Approximate values: calculated results with some random noise added.

In this work, the segregation energy (from the interior of In0.25Ga0.75As) for interstitial F at the In₀.₂₅Ga₀.₇₅As/GaAs(001) interface (1.56 × 10¹⁴ atoms per square centimeter) at the approximate HSE06 level is 0.09 eV.
At the approximate r²SCAN level, the segregation energy (from the interior of Si0.25Ge0.75) for Te_Ge or Te_Si at the Ge/Si₀.₂₅Ge₀.₇₅(001) heterointerface (1.59 × 10¹⁴ atoms per square centimeter) (remark: the alloy is an ordered stand-in) is about 0.0 eV.
Modelling P in place of N at the interface of In0.25Ga0.75N on GaN(0001) (2.85×10¹⁴ per cm²) with approximate r²SCAN, one finds that the segregation energy (from the interior of In0.25Ga0.75N) is -0.18 eV.
The approximate r²SCAN result for the segregation energy (from the interior of InP) of Te replacing As or P at the interface of In₀.₅Al₀.₅As grown on InP(001) (1.43 × 10¹⁴ atoms per square centimeter) is -0.05 eV.
System: lead occupying Ge or Si lattice sites at the interface of germanium on (110)-oriented silicon (1.59 × 10¹⁴ atoms per square centimeter); functional: approximate HSE06; segregation energy (from the interior of Si): 0.0 eV.
